Source of all values: a machine-learned model estimating the named method's output, not calculations or measurements. Some random noise has been added.

For a system consisting of the nearest-neighbour pair of the Mg-on-Mo substitution and the S monovacancy in monolayer MoS2 (remark: all defects neutral), the ML-estimated HSE06 defect-pair binding energy is about 2.5 eV.
When the first-neighbour pair formed by Sb on the S sublattice and La occupying one W site in WS2 (P63/mmc) is treated with ML-estimated HSE06, the neutral binding energy (referenced to the two isolated neutral defects, positive if pairing is favoured) is about 0.1 eV.
Within the ML-estimated HSE06 approximation, the pair binding strength (energy by which the neutral pair lies below its separate neutral constituents) for the W_i defect and substitutional F on the As site side by side in zinc-blende BAs takes the value 2.6 eV.
Property: interfacial work of separation (both surfaces relaxed, impurity retained by the one that binds it more strongly); system: Al(111) bonded to VB(101) (CrB structure) with F at an areal density of 4.4 nm^-2 in between (remark: this method has passed no lab check, and failed one on pairs that react); ML-estimated r2SCAN+rVV10 value: about 2.91 J/m².
Entry for the Au(001)/TiSi(110) (FeB structure) interface with 11.7 atoms of Ti per square nanometre (remark: not checked against measurements): ML-estimated r2SCAN relaxed work of separation (cost per unit area of detaching the film, with the impurity on the more favourable face) = 2.6 J/m2.
In the ML-estimated HSE06 description of monolayer WS2 containing Cu substituting for W and an adsorbed Ru atom as nearest neighbours, the complex binding energy (sum of the two neutral formation energies minus that of the neutral pair) is about 4.39 eV.
Property: neutral binding energy (referenced to the two isolated neutral defects, positive if pairing is favoured); system: a defect pair in monolayer MoSe2 with a single Cr atom replacing Mo next to a single Co atom replacing Mo; ML-estimated HSE06 value: 1.18 eV.
Method: ML-estimated HSE06; property: trap binding energy (last interstitial only, all species neutral, positive if trapped); structure: a single Pd interstitial trapped by a vacant site bordered by two Bi in substitutional positions in germanium; value: 1.6 eV.
Turning to B on the N sublattice with one Sn atom in place of a host N atom as its nearest neighbour in orthorhombic Si2N2O, the ML-estimated HSE06 binding energy (cost of moving the two defects far apart, all species neutral) amounts to 3.51 eV.
ML-estimated HSE06 neutral binding energy (referenced to the two isolated neutral defects, positive if pairing is favoured) for a pair of adjacent defects in germanium comprising interstitial Au and Au at an interstitial site: 1.5 eV.
Applied to the Ru interstitial placed at the Al (fcc)-on-Si(110) interface (remark: an idealized interface), ML-estimated r2SCAN gives the interface segregation energy (lowest-energy interface site minus semiconductor bulk site) as -3.21 eV.
Our ML-estimated HSE06 estimate of the overall binding energy for a vacant site bordered by one N and three Bi in substitutional positions in Ge (Fd-3m) (remark: all defects neutral) is 6.4 eV.
This section concerns the W_i defect sitting between the Al film and the Si(111) surface (remark: an idealized interface), whose segregation energy (minimum dopant energy over interface sites minus its energy within the semiconductor) in ML-estimated r2SCAN is about -2.75 eV.
System: a substitutional Zn atom at the interface between Er5Si3 and Ge(001) (remark: an idealized interface); functional: ML-estimated r2SCAN; segregation energy per atom (most stable interface position minus a position inside the semiconductor): about -1.29 eV.
With exchange and correlation described by ML-estimated HSE06, the pair dissociation energy (energy needed to split the neutral pair into isolated neutral defects) for the nearest-neighbour configuration of a single W atom replacing Sn and the Zn interstitial in SnO2 is 0.77 eV.
The value we adopt for the ML-estimated HSE06 complex binding energy (sum of the two neutral formation energies minus that of the neutral pair) of the Co-on-Ge substitution as a nearest neighbour of the Al interstitial in Ge (Fd-3m) is 2.3 eV.
The ML-estimated HSE06 functional places the pairwise binding energy for the Br_F substitutional defect and one Zr atom in an interstitial position in adjacent positions in the fluorite CaF2 lattice (remark: all defects neutral) at -0.4 eV.
